Surrogate-model predictions for materials that may not exist (not first-principles results):

We ran ML-r2SCAN on a learned potential's paths on Sb migration by the vacancy mechanism in Bi2SbTe3 (space group P-3m1) (path: the easiest) and found that its migration energy is 1.8 eV.
When magnesium vacancy diffusion in cubic ordered Mg0.75Cd0.25Se (space group P-43m) (ion charge: 3, path: the easiest) is calculated with ML-HSE06 on a learned potential's paths, the migration energy is 0.8 eV.
When Au migration by the vacancy mechanism in Mg3In2Sn5Au10S20 (space group P2) (charge: 1, path: the easiest) is calculated with ML-HSE06 on a learned potential's paths, the migration energy is 1.0 eV.
We ran ML-r2SCAN on a learned potential's paths on iron diffusing interstitially in tetragonal Fe2CuAl intermetallic (space group I4mm) (path: the easiest) and found that its migration energy is 0.3 eV.
When lanthanum vacancy diffusion in tetragonal LaVO4 (lanthanum vanadium oxide) (space group I4_1/amd) (ion charge: 3, path: the easiest) is calculated with ML-r2SCAN on a learned potential's paths, the migration energy is 2.0 eV.
We ran ML-r2SCAN on a learned potential's paths on oxygen vacancy diffusion in hexagonal CaBe4SnO7 (calcium beryllium tin oxide) (space group P6_3mc) (ion charge: -2, path: the easiest) and found that its migration energy is 1.3 eV.
When oxygen vacancy diffusion in orthorhombic La3BiCu2O8 (lanthanum bismuth copper oxide) (space group Amm2) (ion charge: -2, path: the easiest) is calculated with ML-HSE06 on a learned potential's paths, the migration energy is 0.6 eV.
We ran ML-HSE06 on a learned potential's paths on Sr migration by the vacancy mechanism in Sr2Ba3O5 (space group Cmmm) (charge: 2, path: the easiest) and found that its migration energy is 1.4 eV.
When chlorine vacancy diffusion in triclinic C7H3O2N2Cl (space group P-1) (ion charge: 3, path: the easiest) is calculated with ML-r2SCAN on a learned potential's paths, the migration energy is 0.9 eV.
When selenium vacancy diffusion in tetragonal Bi2Cr2Se (space group P4/nmm) (ion charge: -2, path: the easiest) is calculated with ML-HSE06 on a learned potential's paths, the migration energy is 1.4 eV.
We ran ML-HSE06 on a learned potential's paths on cesium vacancy diffusion in tetragonal CsGaO4 (cesium gallium oxide) (space group I4_1/a) (ion charge: 2, path: the easiest) and found that its migration energy is 0.6 eV.
We ran ML-r2SCAN+U on a learned potential's paths on barium vacancy diffusion in tetragonal BaCuO3 (barium copper oxide) (space group I-4) (ion charge: 2, path: the easiest) and found that its migration energy is 1.7 eV.
We ran ML-r2SCAN on a learned potential's paths on indium diffusing interstitially in hexagonal InN (indium nitride) (space group P6_3mc) (ion charge: 3, path: the easiest) and found that its migration energy is 0.8 eV.
We ran ML-r2SCAN on a learned potential's paths on Pt migration by the vacancy mechanism in Mo6Pt2Se (space group Pnn2) (path: the easiest) and found that its migration energy is 2.1 eV.
We ran ML-r2SCAN on a learned potential's paths on N migration by the interstitial mechanism in Ti5MoN6 (space group P4/mmm) (path: the easiest) and found that its migration energy is 1.3 eV.
When Ba migration by the vacancy mechanism in Ba2Ta2O7 (space group Cmc21) (charge: 2, path: the easiest) is calculated with ML-HSE06 on a learned potential's paths, the migration energy is 1.9 eV.
We ran ML-r2SCAN on a learned potential's paths on zirconium vacancy diffusion in hexagonal Zr5AuCu3 intermetallic (space group P6_3/mcm) (path: the easiest) and found that its migration energy is 0.6 eV.
We ran ML-HSE06 on a learned potential's paths on germanium diffusing interstitially in hexagonal AsBa4GeP3 (space group P6_1) (ion charge: 3, path: the easiest) and found that its migration energy is 0.8 eV.
When oxygen vacancy diffusion in rhombohedral InAlO3 (indium aluminum oxide) (space group R32) (ion charge: -2, path: the easiest) is calculated with ML-HSE06 on a learned potential's paths, the migration energy is 1.3 eV.
When Li migration by the vacancy mechanism in Li2Se (space group Fm-3m) (charge: 1, path: the easiest) is calculated with ML-HSE06 on a learned potential's paths, the migration energy is 0.4 eV.
When Sb migration by the vacancy mechanism in Zr2OsPtSb2 (space group P-4m2) (path: the easiest) is calculated with ML-HSE06 on a learned potential's paths, the migration energy is 2.0 eV.
When iridium vacancy diffusion in tetragonal Ir2NiSi (iridium nickel silicide) (space group I4/mcm) (path: the easiest) is calculated with ML-r2SCAN on a learned potential's paths, the migration energy is 2.6 eV.
When oxygen vacancy diffusion in trigonal AcK3O6Sb2 (space group P-3m1) (ion charge: -2, path: the easiest) is calculated with ML-r2SCAN on a learned potential's paths, the migration energy is 0.7 eV.
We ran ML-r2SCAN on a learned potential's paths on oxygen vacancy diffusion in orthorhombic Ba2Mg3O5 (barium magnesium oxide) (space group Cmc2_1) (ion charge: -2, path: the easiest) and found that its migration energy is 0.8 eV.